amorphous Ge45Si17Sb7Te16Se15
functional: an ML model of a learned potential
mass density ρ_m: 4.7 g/cc

silicon aluminum magnesium titanium oxide glass (Al/(Si+Al+Mg+Ti) = 0.25, Mg/(Si+Al+Mg+Ti) = 0.15, Ti/(Si+Al+Mg+Ti) = 0.07)
functional: an ML model of a learned potential
mass density ρ_m: 2.5 g/cc

AlSiSrON glass (21.7 at.% Al, 15.9 at.% Si, 3.3 at.% Sr, 42 at.% O and 17.1 at.% N)
functional: an ML model of a learned potential
mass density ρ_m: 3.0 g/cc

Te-Sb-Se-Si glass (11 at.% Sb, 11 at.% Se and 6 at.% Si, balance Te)
functional: an ML model of a learned potential
mass density ρ_m: 5.5 g/cc

yttrium lanthanum silicon oxide glass (La/(Y+La+Si) = 0.32, Si/(Y+La+Si) = 0.3)
functional: an ML model of a learned potential
mass density ρ_m: 4.9 g/cc

amorphous As15Ga15Se70
functional: an ML model of a learned potential
mass density ρ_m: 4.4 g/cc

Se-As-Sb glass (34 at.% As and 7 at.% Sb, balance Se)
functional: an ML model of a learned potential
mass density ρ_m: 4.4 g/cc

amorphous Ga85Al15 oxide
functional: an ML model of a learned potential
mass density ρ_m: 4.1 g/cc

amorphous Se91Mg9 oxynitride with 15% N
functional: an ML model of a learned potential
mass density ρ_m: 3.7 g/cc

Te-As glass (34 at.% As, balance Te)
functional: an ML model of a learned potential
mass density ρ_m: 5.5 g/cc

SiSrTaON glass (27 at.% Si, 7.2 at.% Sr, 3.8 at.% Ta, 44.6 at.% O and 17.4 at.% N)
functional: an ML model of a learned potential
mass density ρ_m: 3.6 g/cc

SiLaON glass (23.2 at.% Si, 15.5 at.% La, 44.8 at.% O and 16.6 at.% N)
functional: an ML model of a learned potential
mass density ρ_m: 4.4 g/cc

Se-As-Sb-Te-Si glass (26 at.% As, 14 at.% Sb, 13 at.% Te and 8 at.% Si, balance Se)
functional: an ML model of a learned potential
mass density ρ_m: 4.5 g/cc

silicon aluminum oxide glass (Al/(Si+Al) = 0.36)
functional: an ML model of a learned potential
mass density ρ_m: 2.4 g/cc

SiSrTaON glass (20.8 at.% Si, 15.5 at.% Sr, 4.5 at.% Ta, 41.5 at.% O and 17.8 at.% N)
functional: an ML model of a learned potential
mass density ρ_m: 4.1 g/cc

LaSiYON glass (23.1 at.% La, 13.2 at.% Si, 3.6 at.% Y, 47.5 at.% O and 12.6 at.% N)
functional: an ML model of a learned potential
mass density ρ_m: 5.2 g/cc

GeAlSrON glass (25.9 at.% Ge, 8.4 at.% Al, 3.8 at.% Sr, 49.6 at.% O and 12.4 at.% N)
functional: an ML model of a learned potential
mass density ρ_m: 3.7 g/cc

Se-As-Si-Te glass (31 at.% As, 9 at.% Si and 7 at.% Te, balance Se)
functional: an ML model of a learned potential
mass density ρ_m: 4.0 g/cc

SiSrAlON glass (29.7 at.% Si, 7 at.% Sr, 2.3 at.% Al, 42.6 at.% O and 18.3 at.% N)
functional: an ML model of a learned potential
mass density ρ_m: 3.0 g/cc

SiTiON glass (30.9 at.% Si, 5.5 at.% Ti, 45.2 at.% O and 18.4 at.% N)
functional: an ML model of a learned potential
mass density ρ_m: 2.7 g/cc

SiTiTaON glass (21.4 at.% Si, 10.2 at.% Ti, 4.7 at.% Ta, 41.4 at.% O and 22.3 at.% N)
functional: an ML model of a learned potential
mass density ρ_m: 3.8 g/cc

amorphous Si56Al25Y19 oxynitride with 40% N
functional: an ML model of a learned potential
mass density ρ_m: 3.3 g/cc

amorphous Ge25Sb11Al11Se28Te25
functional: an ML model of a learned potential
mass density ρ_m: 4.9 g/cc

silicon aluminum scandium oxide glass (Al/(Si+Al+Sc) = 0.37, Sc/(Si+Al+Sc) = 0.18)
functional: an ML model of a learned potential
mass density ρ_m: 2.7 g/cc

silicon tantalum lanthanum oxide glass (Ta/(Si+Ta+La) = 0.4, La/(Si+Ta+La) = 0.06)
functional: an ML model of a learned potential
mass density ρ_m: 4.4 g/cc

silicon lanthanum aluminum oxide glass (La/(Si+La+Al) = 0.37, Al/(Si+La+Al) = 0.12)
functional: an ML model of a learned potential
mass density ρ_m: 4.0 g/cc

amorphous Ge30As29Se24Te17
functional: an ML model of a learned potential
mass density ρ_m: 4.8 g/cc

SiLaON glass (25.2 at.% Si, 11.3 at.% La, 55.9 at.% O and 7.6 at.% N)
functional: an ML model of a learned potential
mass density ρ_m: 3.8 g/cc

silicon aluminum titanium oxide glass (Al/(Si+Al+Ti) = 0.18, Ti/(Si+Al+Ti) = 0.1)
functional: an ML model of a learned potential
mass density ρ_m: 2.3 g/cc

lanthanum silicon magnesium oxide glass (Si/(La+Si+Mg) = 0.35, Mg/(La+Si+Mg) = 0.19)
functional: an ML model of a learned potential
mass density ρ_m: 4.7 g/cc

amorphous Sc53Sb47 oxynitride with 28% N
functional: an ML model of a learned potential
mass density ρ_m: 4.7 g/cc

SiLaON glass (20.7 at.% Si, 17.6 at.% La, 49.3 at.% O and 12.3 at.% N)
functional: an ML model of a learned potential
mass density ρ_m: 4.6 g/cc